Rough figures, taken from calculations and perturbed at random.

[approximate r2SCAN meta-GGA] The GB segregation energy at the energetically preferred site for tellurium in copper at 800 K is -1.24 eV.
The approximate r2SCAN meta-GGA result for the E$_{b}$ (C$_{\mathrm{O}}$[+] + Li$_{\mathrm{Ga}}$[2-] -> (C$_{\mathrm{O}}$–Li$_{\mathrm{Ga}}$)[-], > 0 is attractive) of Li replacing Ga neighboring C replacing O (Li$_{\mathrm{Ga}}$–C$_{\mathrm{O}}$) in beta-Ga$_{2}$O$_{3}$ (C2/m) (remark: C_O–Li_Ga(-1) has rearranged away from the named sites) is 1.21 eV.
The approximate r2SCAN+rVV10 data give the interfacial work of separation for Pnma Ca3SiO(110) on P-3m1 CaZn2P2(0001) as about 1.34 J/m^2.
Within approximate r2SCAN+rVV10, the interfacial work of separation for CoGe$_{2}$(110)/Mg$_{2}$SiO$_{4}$(101) (remark: this method failed a lab check: work of separation) comes to 1.5 J/m^2.
In approximate r2SCAN with HSE06 band edges, the hole barrier height associated with the TaB$_{2}$/InGaP$_{2}$(001) contact (remark: this method failed a lab check: a barrier's change between two contacts on one III–V crystal; this method failed a lab check: a barrier's change between two nitrides or other such compounds on Si or Ge) is about 1.69 eV.
If you need the VBO (Si − Si$_{0.875}$Ge$_{0.125}$) for Si/Si0.875Ge0.125 on Si0.75Ge0.25(110), approximate HSE06+SOC gives about -0.02 eV.
Next is H migration by the interstitial mechanism in LaAlO3 (R-3c, rhombohedral, charge -1), where approximate r2SCAN meta-GGA puts the E$_{m}$ in the (0 0 1) plane at about 1.05 eV.
Method: approximate r2SCAN meta-GGA; property: E$_{b}$ (Al$_{\mathrm{Si}}$[-] + Ti$_{\mathrm{Hf}}$[0] -> (Al$_{\mathrm{Si}}$–Ti$_{\mathrm{Hf}}$)[-], > 0 is attractive); structure: Ti replacing Hf neighboring Al replacing Si (Ti$_{\mathrm{Hf}}$–Al$_{\mathrm{Si}}$) in zircon-type HfSiO$_{4}$; value: 0.3 eV.
Note on a vacant As site neighboring Sn replacing In (Va$_{\mathrm{As}}$–Sn$_{\mathrm{In}}$) in CuAu-type In$_{0.5}$Ga$_{0.5}$As (chemically ordered alloy): E$_{b}$ (Sn$_{\mathrm{In}}$[+] + Va$_{\mathrm{As}}$[+] -> (Sn$_{\mathrm{In}}$–Va$_{\mathrm{As}}$)[2+], > 0 is attractive) with approximate r2SCAN meta-GGA is about -0.2 eV.
For the TiS/β-Ga$_{2}$O$_{3}$(-201) contact (remark: this method failed its lab check), we find the approximate r2SCAN with HSE06 band edges hole barrier height to be about 4.0 eV.
The approximate HSE06 hybrid DFT result for the E$_{mig}$ for 3D diffusion of Co hopping between interstitial positions in cuprite Cu$_{2}$O (Pn-3m, q = 0, unpaired electrons: 3) (remark: The search reached its limit of time before it had tried every likely hop, so a lower path is likelier than usual; Not every hop of the path was converged in the final supercell) is about 0.86 eV.
The approximate r2SCAN+rVV10 with HSE06 band edges number for the CBO (Sb$_{2}$Te$_{3}$ − MoS$_{2}$) of the Sb$_{2}$Te$_{3}$(0001)/hexagonal MoS$_{2}$(0001) heterojunction is about -0.49 eV.
Evaluating the E$_{b}$ (E$_{F}$ at the VBM, > 0 is attractive) for Ge replacing Al neighboring Ca replacing Al (Ge$_{\mathrm{Al}}$–Ca$_{\mathrm{Al}}$) in 2H-AlN with approximate HSE06 hybrid DFT gives -0.4 eV.
For Li in hcp Co at 550 K, we find the approximate r2SCAN meta-GGA free energy of grain boundary segregation to be -0.3 eV.
